Surrogate-model predictions

AlSb(100) with a TaP(101) overlayer | ML-estimated r²SCAN+rVV10 (remark: this method failed a lab check: work of separation) | interface separation energy: 2.2 J/m^2